Within ML-DFT-r2SCAN, Zn2InSn5 (Immm) is found to have a bulk modulus −V(∂P/∂V) of 52 GPa. Within ML-DFT-r2SCAN, Ba3Sc2O5Se (P4/mmm) is found to have a glass limit of κ_lat of 0.88 W/m·K. Mg2(TeO3)F2 (Pnma) (300 K) was studied in ML-r2SCAN+U, where its wavenumber below which vibrational modes carry 50% of the heat current equals 61.7 cm⁻¹. intermetallic TiVMo6 (Amm2) was studied in ML-DFT-r2SCAN, where its unscreened Drude plasma energy equals 6.74 eV. Within ML-r2SCAN+rVV10, Sn2SeS3 (P-3m1) (at 300 K) is found to have a median group velocity of heat-carrying phonons of 2.74 km s⁻¹. Within ML-DFT-r2SCAN, MgMnNi2C (magnesium manganese nickel carbide) (P-6m2) is found to have a slope of ln(magnetic moment) vs. ln(volume) of 0.99. AlGeAsSe (P3m1) was studied in ML-r2SCAN+rVV10 and r2SCAN, where its maximum k_t² equals 0.38 %. Within ML-r2SCAN+U and HSE06, SrCa3Ni4F16 (Cmc21) is found to have a maximum squared thickness-shear coupling factor of 1.2 %. Ba3Mg4 (I4/mmm) was studied in ML-DFT-r2SCAN, where its Re(ε) at 633 nm equals -9.8. Pm-3m Ba3SnO(111) on R-3m Bi2Te2Se(0001) was studied in ML-r2SCAN+rVV10 with HSE06 band edges (remark: this method failed a lab check), where its ΦBp equals 1.05 eV. V3S5 (vanadium sulfide) (P-1) was studied in ML-DFT-r2SCAN, where its product of resistivity and mean free path equals 135 ×10⁻¹⁶ Ω m². BaMg2Zn2Ga2 (R-3m) was studied in ML-DFT-r2SCAN, where its dip reflectance equals 50.1 %. Nb(Ag) in Ag3NbTe4 (silver niobium telluride) (P-43m) (at the chemical potential limit most favorable to the defect) was studied in ML-r2SCAN+rVV10 with HSE06 band edges (remark: further charges may be stable), where its defect formation energy at the valence band maximum (q = +1) equals 1.61 eV. Within ML-r2SCAN + SOC, Sr3Ca4V2Si2Se16 (P1) is found to have a coefficient α of the SOC-induced valence-band spin splitting of 0.1442 eV Å. Within ML-r2SCAN+rVV10, GeRuO3 (Pnma) is found to have a site magnetic moment (max.) of 0.66 μB. intermetallic Sr2Co7Sn12 (P-6) was studied in ML-DFT-r2SCAN, where its mean atomic volume equals 20.0 Å^3/atom.